Machine-learned estimates follow: all values approximate what the named method would give, and none is a calculation or measurement. Some random noise has been added.

Estimated hybrid DFT (HSE06) | the Se-Ta pair (Se_Si–Ta_Ge) in zinc-blende Si₀.₅Ge₀.₅ (an ordered alloy) | binding energy of the complex (> 0 is attractive) for neutral defects | 1.73 eV
For the binding energy (positive if they attract) (between neutral defects) for the boron-palladium pair (Bᵢ–Pdᵢ) in α-OSn (P4/nmm), the estimated hybrid DFT (HSE06) value is about 1.7 eV.
Note on a Ni–S defect pair (Ni_Zn–Sᵢ) in zinc blende ZnS: association energy for neutral defects (positive if bound) with estimated hybrid DFT (HSE06) is 2.6 eV.
This section concerns the Cr(110)/NaTaO$_3$(001) junction incorporating Cl impurities at 3.9e14 cm⁻² (remark: this method failed a lab check: a work of adhesion's change between two substrates), whose interfacial work of separation in estimated r2SCAN+rVV10 is about 0.7 J/m2.
What does estimated hybrid DFT (HSE06) give for the complex binding energy (neutral pair from neutral constituents, positive = bound) of a Ru$_{Ge}$-F$_{i}$ pair in zinc-blende Si$_{0.5}$Ge$_{0.5}$ (atomically ordered alloy)? about 0.7 eV.
The estimated r2SCAN+rVV10 functional places the relaxed separation work for the Nb(110)/TiN(001) stack with a sheet density of 7.8e14 N atoms per cm² between the layers (remark: this method has passed no lab check, and failed one on pairs that react) at 1.9 J/m2.
The estimated hybrid DFT (HSE06) complex binding energy (neutral pair from neutral constituents, positive = bound) for N on As's site next to Sb on As's site in zinc-blende AlAs (F-43m) is about 0.7 eV.
The complex binding energy (sum of the two neutral formation energies minus that of the neutral pair) obtained with estimated hybrid DFT (HSE06) for Na at a site normally held by Mo and Ni occupying one Mo site on neighbouring sites in 1L-MoSe$_2$ is 0.7 eV.
Estimated r2SCAN+rVV10 relaxed separation work (lower of the values for leaving the impurity on the film or on the substrate) for the Mo(110)/Ta$_3$N$_5$(110) boundary decorated with S at 10.7 atoms per nm² (remark: this method failed its lab check): 0.65 J/m2.
With the estimated DFT (r2SCAN) functional, the impurity-modified work of separation for Cu(001) in contact with SnO$_2$(110) across an interface containing 12.8 atoms of Zr per square nanometre (remark: not checked against measurements) works out to 0.7 J/m2.
Next is B on Ge's site next to interstitial vanadium in rutile GeO2 (P42/mnm), where estimated hybrid DFT (HSE06) puts the binding energy (positive if they attract) (between neutral defects) at 5.9 eV.
The estimated hybrid DFT (HSE06) prediction for the binding energy (cost of moving the two defects far apart, all species neutral) of a single F adatom as a nearest neighbour of an extra S atom on the monolayer in 1L-MoTe$_2$ is about 1.7 eV.
Estimated segregation energy (minimum dopant energy over interface sites minus its energy within the semiconductor) for the Sn_Si substitutional defect sitting between the Yb film and the Si(111) surface (remark: an idealized interface) (estimated DFT (r2SCAN)): about 0.1 eV.
The estimated DFT (r2SCAN) value of the segregation energy (best interface site versus semiconductor bulk, negative values favour pile-up) for Be substituting for Si at the plane of contact between Yb and Si(110) (remark: an idealized interface) is about -1.93 eV.
